At the ML-r2SCAN level, Mg2Nb6GaMo4W6 (Pmmn) shows a permittivity at 633 nm (ε2) of 28. According to ML-r2SCAN, ZrCr4CoCu2B (I4/mmm) has a permittivity at 633 nm (ε2) of 26. According to ML-r2SCAN, MnZn2Ga (P3m1) has a permittivity at 633 nm (ε2) of 23. According to ML-r2SCAN, Ca5 Ir18 La2 Li15 Pt8 (No. 160) has a permittivity at 633 nm (ε2) of 23. At the ML-r2SCAN level, V6WCr5 (Cmmm) shows a permittivity at 633 nm (ε2) of 27. At the ML-r2SCAN level, As2 Sb6 Te3 (No. 166) shows a permittivity at 633 nm (ε2) of 50. At the ML-r2SCAN level, P2 Sb1 Se1 U4 (No. 10) shows a permittivity at 633 nm (ε2) of 12. At the ML-r2SCAN+rVV10 level, Ta7TiTe12 (P-3) shows a permittivity at 633 nm (ε2) of 13. According to ML-r2SCAN, Nb3 Ru1 V2 (No. 65) has a permittivity at 633 nm (ε2) of 32. At the ML-r2SCAN level, Ba1 Bi1 O6 Pt1 (No. 149) shows a permittivity at 633 nm (ε2) of 1. At the ML-r2SCAN level, Cr1 P1 Sc1 (No. 189) shows a permittivity at 633 nm (ε2) of 20. At the ML-r2SCAN level, Au12 Hf1 Y4 Zr1 (No. 162) shows a permittivity at 633 nm (ε2) of 15. According to ML-r2SCAN, Al2 Ir3 Mn1 (No. 107) has a permittivity at 633 nm (ε2) of 20. According to ML-r2SCAN, CoIr5Ga4 (P4/nmm) has a permittivity at 633 nm (ε2) of 19. At the ML-r2SCAN level, N1 Ti1 Zn1 Zr1 (No. 63) shows a permittivity at 633 nm (ε2) of 21. At the ML-r2SCAN level, NbGe (Pnma) shows a permittivity at 633 nm (ε2) of 20. According to ML-r2SCAN, Co2 Ge2 Ta1 (No. 71) has a permittivity at 633 nm (ε2) of 21. According to ML-r2SCAN, Pt3 Sc4 Se3 Te4 (No. 63) has a permittivity at 633 nm (ε2) of 11. At the ML-r2SCAN level, SrCo2GeSn (P21/m) shows a permittivity at 633 nm (ε2) of 15. According to ML-r2SCAN, GaPd4In (Cmmm) has a permittivity at 633 nm (ε2) of 12. According to ML-r2SCAN, Bi1 Mg1 O2 (No. 65) has a permittivity at 633 nm (ε2) of 0. According to ML-r2SCAN+rVV10, As1 Ce2 Sc1 (No. 63) has a permittivity at 633 nm (ε2) of 16. According to ML-r2SCAN, Co2 Ni1 Sc3 (No. 123) has a permittivity at 633 nm (ε2) of 13. At the ML-r2SCAN level, C3 P3 V4 W2 (No. 15) shows a permittivity at 633 nm (ε2) of 21. At the ML-r2SCAN+rVV10 level, Ni2 Sb4 Sr3 (No. 12) shows a permittivity at 633 nm (ε2) of 13. According to ML-r2SCAN, Ag10 La1 Zn2 (No. 69) has a permittivity at 633 nm (ε2) of 12. At the ML-r2SCAN level, ScSrCu2Ga2 (P-3m1) shows a permittivity at 633 nm (ε2) of 14. At the ML-r2SCAN+rVV10 level, Bi1 Ga2 La2 Ni1 Sn4 (No. 8) shows a permittivity at 633 nm (ε2) of 26. At the ML-r2SCAN level, Rh9 Sc2 Zn1 (No. 123) shows a permittivity at 633 nm (ε2) of 25. At the ML-r2SCAN level, Cu1 Fe5 Ta6 (No. 71) shows a permittivity at 633 nm (ε2) of 25. At the ML-r2SCAN level, Ag3 Au4 Hf2 Sn12 (No. 212) shows a permittivity at 633 nm (ε2) of 29. At the ML-r2SCAN level, B5 Cu3 Ni2 (No. 157) shows a permittivity at 633 nm (ε2) of 17.